Estimated by a model fitted to DFT

Compound & Space group & System & Theory & Result \\
\hline
baddeleyite-type HfO2 & - & In on Hf's site next to a vacancy of Hf & estimated HSE06 & complex binding energy, In_Hf(-1) + v_Hf(-4) → In_Hf–v_Hf(-5) -0.66 eV \\
bixbyite In2O3 & - & P_O-Sc_In pair & ML-HSE06 & charge-neutral pair binding energy 0.07 eV \\
bixbyite Y2O3 & - & zinc on the yttrium site paired with an yttrium vacancy & surrogate HSE06 & binding energy (positive if they attract) (between neutral defects) 1.36 eV \\
zircon, ZrSiO4 & - & Zn in place of one Si atom beside Mo in place of one Si atom & surrogate HSE06 & binding energy (positive if they attract) (between neutral defects) 5.45 eV \\
2H-AlN & - & boron on the aluminum site next to an iron atom occupying an aluminum site & ML-estimated HSE06 & complex binding energy with E_F at the valence band's top -0.09 eV \\
4H-SiC & P63mc & Ba in place of one C atom next to Be substituting for Si & ML-HSE06 & binding energy (positive if they attract) (Fermi level at the valence band's top) 3.84 eV \\
diamond (C) & - & Si_C-Mn_i pair & ML-estimated HSE06 & binding energy (positive if they attract) (Si_C(0) + Mn_i(+1) → Si_C–Mn_i(+1)) 0.47 eV \\
alpha-quartz SiO2 & P3221 & one Li atom in an interstitial position and a single O interstitial on neighbouring sites & ML-estimated HSE06 & reaction energy gain for Li_i(+1) + O_i(0) → Li_i–O_i(+1) 0.24 eV \\
zinc-blende GaAs & F-43m & C_As-Mg_Ga pair & ML-HSE06 & binding energy for all-neutral constituents -0.15 eV \\
3C-GaP & - & Si on Ga's site next to interstitial Na & surrogate HSE06 & fixed-charge binding energy (q = 0) -0.09 eV \\
2H-WSe2 & P63/mmc & selenium vacancy next to a F_i interstitial & estimated HSE06 & energy released by the reaction v_Se(0) + F_i(-1) → v_Se–F_i(-1) 0.77 eV \\
HfZrO4 & Pc & B substituting for Hf next to substitutional In on the Zr site, an ordered alloy & ML-predicted HSE06 & complex binding energy for total charge -4 -0.08 eV \\
wurtzite GaN & - & substitutional phosphorus on the nitrogen sublattice beside manganese in place of one gallium atom & ML-HSE06 & neutral complex dissociation energy 0.64 eV \\
h-BN & - & complex of a Se_N substitution and strontium on the boron site & ML-estimated HSE06 & binding energy for Se_N(0) + Sr_B(-1) → Se_N–Sr_B(-1) 2.62 eV \\
crystalline InGaZnO4, with Ga and Zn ordered in rows & - & La on Zn's site next to Na on Ga's site & surrogate HSE06 & complex binding energy, La_Zn(+1) + Na_Ga(-1) → La_Zn–Na_Ga(0) 0.59 eV \\
MgO & Fm-3m & Be at a site normally held by Mg adjacent to Ge at a site normally held by Mg & ML-predicted HSE06 & pair binding energy at total charge 0 0.72 eV \\
monoclinic ZrO2 & - & Zn on Zr's site next to Zr on O's site & ML-estimated HSE06 & binding energy with the Fermi level at the conduction band's bottom 0.94 eV \\
θ-Al2O3 & - & As on Al's site next to Mg on Al's site & ML-estimated HSE06 & binding energy of the pair in charge state 0 0.59 eV \\
β-Si3N4 & - & complex of tin replacing a silicon atom and zirconium in place of one silicon atom & ML-estimated HSE06 & energy released by the reaction Sn_Si(0) + Zr_Si(0) + h⁺ → Sn_Si–Zr_Si(+1) -0.09 eV \\
cubic BAs & - & complex of Mg substituting for B and an extra, interstitial Cr atom & ML-HSE06 & binding energy (positive if they attract) (Fermi level at mid-gap) 0.83 eV \\
zinc-blende ZnS & F-43m & lanthanum at a zinc site paired with nitrogen on the sulfur site & estimated HSE06 & pair binding energy for a Fermi level at the conduction band's bottom 0.91 eV \\
alpha-Ge & - & Cu_i interstitial beside nitrogen on the germanium site & surrogate HSE06 & neutral binding energy 1.48 eV \\
bulk 2H-MoS2 & - & magnesium on the molybdenum site next to selenium replacing a sulfur atom & estimated HSE06 & Fermi-level-dependent binding energy at the valence band's top 0.31 eV \\
monoclinic Ga2O3 & - & W substituting for Ga immediately neighbouring the C_O substitutional defect & ML-predicted HSE06 & energy lowering upon pairing, C_O(+4) + W_Ga(+2) → C_O–W_Ga(+6) -2.32 eV \\
c-Si & - & Cr atom at an interstitial site next to interstitial Si & ML-predicted HSE06 & complex binding energy, Cr_i(+1) + Si_i(0) → Cr_i–Si_i(+1) 1.56 eV \\
zinc-blende CdTe & - & I on Te's site next to Na on Cd's site & estimated HSE06 & binding energy (positive if they attract) (I_Te(+1) + Na_Cd(-1) → I_Te–Na_Cd(0)) 0.62 eV \\
hexagonal La2O3 & - & Mn on La's site next to interstitial Ni & ML-estimated HSE06 & complex binding energy for total charge +1 1 eV \\